Predictions of a model fitted to DFT for known or invented materials (not simulated directly)

formula  symmetry  case  functional  remark  result
(11-20) Ga1 Li1 Ni2 surface  No. 194  -  ML-RPBE  -  adsorption energy of H by RPBE -0.64 eV
As4 Ga1 In3 Te3 Zn3  No. 146  V_As defect  ML-DD-RSH-CAM  further charges may be stable  transition level above valence band (+1/0) 0.86 eV
SiSe2(010) (Ibam)/CaMg2As2(0001) (P-3m1) stack  -  -  ML-r2SCAN+rVV10 with HSE06 band edges  -  valence offset (film less substrate) -2.45 eV
interface of InxGa1−xAs (x = 0.9375) with GaAs1−xSbx (x = 0.8125), (001) orientation, at the in-plane lattice constant of GaSb  -  -  ML-HSE06 + SOC  this method failed a lab check  electron barrier from the first layer into the second 0.64 eV
amorphous SiH (atomic ratio Si:H = 68:32, ρ = 1.868 g/cm³)  -  -  ML-r²SCAN  a learned potential made the glass  static dielectric constant 10.4
(101) Au1 In1 Te2 surface  No. 60  from the bulk band edges  ML-HSE06  -  ionization energy 5.56 eV
Li2Y4InGe4  C2/m  -  ML-r²SCAN  -  shear modulus 51 GPa
(001) Au2 Fe2 Ir1 Pt2 surface  No. 139  -  ML-RPBE  -  adsorption energy of OH by RPBE 1.34 eV
Ru7B3(11-20) (P63mc)/GeO2(10-10) (P3121) stack  -  -  ML-r2SCAN+rVV10  this method failed a lab check  work of separation 2.88 J/m²
amorphous silicon aluminum oxynitride (Si0.61Al0.39O0.461N0.896)  -  -  ML-r2SCAN+rVV10  a learned potential made the glass  formation energy -1.76 eV/atom
As1 K2 P2  No. 70  -  ML-optB86b-vdW  -  energy of formation -0.46 eV/atom
(010) Ag1 Bi2 S5 Sb1 surface  No. 36  -  ML-r2SCAN+rVV10  -  surface energy 0.43 J/m2